Surrogate-model predictions

| Crystal | Method | Remark | Work of separation (WoS) [J/m^2] |
|---|---|---|---|
| hexagonal KSnAs(10-10) covered by cubic Mo(110) | ML-estimated r²SCAN+rVV10 | this method failed a lab check: work of separation | 2.19 |
| F-43m HfPdSn(100) on P4/nmm LaCuOS(001) | ML-estimated r²SCAN+rVV10 | - | 2.04 |
| tetragonal AgInSe2(101) covered by cubic AlSb(110) | ML-estimated r²SCAN+rVV10 | - | 0.8 |
| hexagonal LaZn5(0001) covered by cubic Ti2C(111) | ML-estimated r²SCAN+rVV10 | - | 3.96 |
| orthorhombic ScAlN2(010) [wurtzite (10-10)] covered by orthorhombic BaBr2(101) | ML-estimated r²SCAN+rVV10 | - | 1 |
| hexagonal Sr(10-10) covered by tetragonal IrO2(100) | ML-estimated r²SCAN+rVV10 | - | 4.87 |
| trigonal Ta2C(10-10) covered by cubic ScRh3(100) | ML-estimated r²SCAN+rVV10 | - | 6.28 |
| hexagonal SrAgP(10-10) covered by hexagonal Zr5Al3C(10-11) | ML-estimated r²SCAN+rVV10 | this method failed a lab check: work of separation | 1.9 |
| rhombohedral LaAlO3(11-20) covered by cubic VRh3(110) | ML-estimated r²SCAN+rVV10 | this method failed a lab check: work of separation | 2.17 |
| tetragonal PbClF(001) covered by orthorhombic YSi(010) | ML-estimated r²SCAN+rVV10 | this method failed a lab check: work of separation | 0.93 |
| monoclinic Ga4GeO8(001) covered by tetragonal TaRu(101) | ML-estimated r²SCAN+rVV10 | this method failed a lab check: work of separation | 2.87 |
| tetragonal SnO(001) covered by cubic LiF(100) | ML-estimated r²SCAN+rVV10 | - | 0.21 |